Approximate values from a learned model for real and hypothetical materials (not simulated directly)

With ML-DFT-r2SCAN, we obtain for GaY12Ge5 [Immm, #71] a lowest plasma frequency of 1.08 eV. With ML-DFT-r2SCAN, we obtain for W7Re3Ti7N18 [R-3m, #166] a zero point energy of 71.8 meV/atom.